At the ML-r2SCAN level, Fe in Al at 750 K shows a free energy of segregation to grain boundaries of -0.35 eV. According to ML-r2SCAN, a solid solution of cadmium in nickel at a temperature of 650 K has a free energy of segregation to grain boundaries of -0.73 eV. At the ML-r2SCAN level, Zr in hcp Co at 550 K shows a free energy of segregation to grain boundaries of -0.90 eV. At the ML-r2SCAN level, a solid solution of lanthanum in silver at a temperature of 700 K shows a free energy of segregation to grain boundaries of -0.91 eV. According to ML-r2SCAN, a solid solution of mercury in molybdenum at a temperature of 700 K has a free energy of segregation to grain boundaries of -1.26 eV. According to ML-r2SCAN, a solid solution of oxygen in molybdenum at a temperature of 600 K has a free energy of segregation to grain boundaries of -2.68 eV. At the ML-r2SCAN level, a solid solution of aluminum in platinum at a temperature of 700 K shows a free energy of segregation to grain boundaries of 0.00 eV. According to ML-r2SCAN, a solid solution of manganese in silver at a temperature of 600 K has a free energy of segregation to grain boundaries of -0.01 eV.